Surrogate-model predictions

Q: What does ML-r2SCAN+rVV10 give for Ag(100) deposited on Ta₂B(001)?
A: The interface separation energy is 3.31 J m⁻².

Q: What does ML-r2SCAN+rVV10 give for InGaN₂(010) [wurtzite (10-10)] deposited on SnWO₄(010)?
A: The interface separation energy is 0.98 J m⁻².

Task: estimate the ML-r2SCAN+rVV10 result for cubic CdSe(110) deposited on MgSiAs₂(100).
Answer: interface separation energy 0.79 J m⁻²

Task: estimate the ML-r2SCAN+rVV10 result for P4mm PbTiO3(100) on I4/mmm K2MgH4(001).
Answer: interface separation energy 1.66 J m⁻²

Q: What does ML-r2SCAN+rVV10 give for Pt(110) deposited on Ca₄P₂O(110) (remark: this method failed a lab check: work of separation)?
A: The interface separation energy is 2.71 J m⁻².

Task: estimate the ML-r2SCAN+rVV10 result for Pt(111) deposited on BaNiF₆(112̄0) (remark: this method failed a lab check: work of separation).
Answer: interface separation energy 1.02 J m⁻²

Q: What does ML-r2SCAN+rVV10 give for Nb(110) deposited on W₅Si₃(101)?
A: The interface separation energy is 4.52 J m⁻².

Q: What does ML-r2SCAN+rVV10 give for DyNiSb(100) deposited on BaO(100)?
A: The interface separation energy is 1.21 J m⁻².

Task: estimate the ML-r2SCAN+rVV10 result for I4/mmm NbPd3(112) on R-3m RbNdS2(10-14) (remark: this method failed a lab check: work of separation).
Answer: interface separation energy 1.16 J m⁻²

Task: estimate the ML-r2SCAN+rVV10 result for hexagonal Co(0001) deposited on MnIr(112).
Answer: interface separation energy 4.27 J m⁻²

Q: What does ML-r2SCAN+rVV10 give for Mg(101̄1) deposited on BaMoO₃(111)?
A: The interface separation energy is 1.62 J m⁻².

Q: What does ML-r2SCAN+rVV10 give for Im-3m V(111) on Cmc21 Zn2PN3(100) (remark: this method failed a lab check: work of separation)?
A: The interface separation energy is 3.41 J m⁻².

Q: What does ML-r2SCAN+rVV10 give for MoP(101̄0) deposited on tetragonal HfO₂(001) (remark: this method failed a lab check: work of separation)?
A: The interface separation energy is 0.74 J m⁻².

Task: estimate the ML-r2SCAN+rVV10 result for Mo₂C(010) deposited on B₆O(0001) (remark: this method failed a lab check: work of separation).
Answer: interface separation energy 4.57 J m⁻²

Q: What does ML-r2SCAN+rVV10 give for R-3c Zr3O(10-11) on P4/mmm MnPt(001)?
A: The interface separation energy is 3.55 J m⁻².

Task: estimate the ML-r2SCAN+rVV10 result for WP₂(010) deposited on Nb₂B₃(010).
Answer: interface separation energy 3.43 J m⁻²

Task: estimate the ML-r2SCAN+rVV10 result for Al(111) deposited on InSe(0001) [P6₃/mmc] (remark: this method failed a lab check: work of separation).
Answer: interface separation energy 0.36 J m⁻²

Task: estimate the ML-r2SCAN+rVV10 result for ThP(100) deposited on MgGeAs₂(110) (remark: this method failed a lab check: work of separation).
Answer: interface separation energy 1.21 J m⁻²

Task: estimate the ML-r2SCAN+rVV10 result for Cu(111) deposited on ScSi(010).
Answer: interface separation energy 2.5 J m⁻²

Q: What does ML-r2SCAN+rVV10 give for Al(001) on MnP-structured NiGe(210) (remark: this method has passed no lab check, and failed one on pairs that react)?
A: The work of interfacial separation per unit area is 2.26 J m⁻².

Task: estimate the ML-r2SCAN+rVV10 result for AlInN₂(110) [wurtzite (10-10)] deposited on NaCl(110).
Answer: interface separation energy 1.18 J m⁻²

Task: estimate the ML-r2SCAN+rVV10 result for TaSb₂(201̄) deposited on CuSe₂(010).
Answer: interface separation energy 0.8 J m⁻²

Q: What does ML-r2SCAN+rVV10 give for Im-3m Fe(110) on R-3m RbSmS2(0001) (remark: this method failed a lab check: work of separation)?
A: The interface separation energy is 0.37 J m⁻².

Task: estimate the ML-r2SCAN+rVV10 result for P-6m2 MoP(10-10) on Fm-3m LaH2(110).
Answer: interface separation energy 2.25 J m⁻²